{"formula": "MoFeGe", "sg": "Pnma", "xc": "ML-GGA-PBEsol", "predicted band gap [eV]": 0.00}
{"formula": "crystalline TaTi on amorphous HfO2 with 2 O/nm² between them", "xc": "ML-r²SCAN", "remark": "a learned potential made the glass; this method failed a lab check", "effective work function [eV]": 3.71}
{"formula": "CaAl3Zn3Pt3Au3", "sg": "No. 182", "xc": "ML-r²SCAN", "formation energy [eV per atom]": -0.69}
{"formula": "monolayer arsenene on Y(0001)", "xc": "ML-r²SCAN+rVV10", "unrelaxed work of separation [J/m²]": 4.03}
{"formula": "LaCr(AsO4)2", "sg": "No. 164", "xc": "ML-r²SCAN+U", "hole mass [m_e]": 6.2}
{"formula": "Pd3Te4", "sg": "R-3m", "xc": "ML-HSE", "predicted band gap [eV]": 0.00}
{"formula": "Ti4Pd4Au(110) surface", "sg": "No. 139", "xc": "ML-r²SCAN", "work function [eV]": 4.27}
{"formula": "WSi2 (001)/MgAu (100) stack", "xc": "ML-r²SCAN+rVV10", "remark": "this method failed a lab check", "work of separation [J/m²]": 2.61}